Surrogate-model predictions

1. alpha-Al2O3, O-site vacancy adjacent to Al-site Sn (V_{O}–Sn_{Al}): estimated HSE binding energy of the complex (positive means attraction) for (Sn_{Al}-V_{O})′′′ from Sn_{Al}′ + V_{O}′′ 2.55 eV
2. AlN, Al-site Ta adjacent to Al-site Hf (Ta_{Al}–Hf_{Al}): surrogate HSE binding energy of the complex (positive means attraction) for (Hf_{Al}-Ta_{Al})•• from Hf_{Al}• + Ta_{Al}• -0.19 eV
3. AsGa, interstitial vanadium atom adjacent to an interstitial Cl atom: ML-HSE binding energy of the complex (positive means attraction) for neutral defects 1.44 eV
4. monoclinic HfO2 (P21/c), vanadium interstitial migration, charge state +5: ML-estimated r²SCAN migration barrier 2.13 eV
5. GaN, Ga-site Li adjacent to Ga-site Hf (Li_{Ga}–Hf_{Ga}): surrogate HSE (remark: shallow levels aren't counted) trap depth Ec − Et (1+/0) 3.07 eV
6. ZnTe (F-43m), Mn migration by the interstitial mechanism, zinc-blende, charge +3: surrogate r²SCAN migration barrier 0.84 eV
7. cuprite Cu2O (Pn-3m), S interstitial migration, charge state +2: ML-r²SCAN migration barrier 0.75 eV
8. diamond-cubic C (Fd-3m), Y interstitial migration, charge state +1: ML-r²SCAN migration barrier 2.68 eV
9. tetragonal O3SrTi, Sr-site Si adjacent to Ti-site Re (Si_{Sr}–Re_{Ti}): ML-predicted HSE binding energy of the complex (positive means attraction) for (Re_{Ti}-Si_{Sr})•••• from Re_{Ti}•• + Si_{Sr}•• 0.15 eV
10. 4H-CSi, C-site S adjacent to C-site S (S_{C}–S_{C}): surrogate HSE (remark: shallow levels aren't counted) trap level Et − Ev (2+/1+) 2.72 eV
11. bixbyite In2O3, In-site Sn adjacent to O-site S (Sn_{In}–S_{O}): ML-HSE binding energy of the complex (positive means attraction) for n-type limit, EF = Ec -0.02 eV
12. cubic O3Y2 (Ia-3), interstitial Ni atom adjacent to Y-site Ca (Ni_{i}–Ca_{Y}): ML-predicted HSE binding energy of the complex (positive means attraction) for (Ca_{Y}-Ni_{i})•• from Ca_{Y}× + Ni_{i}•• 1.15 eV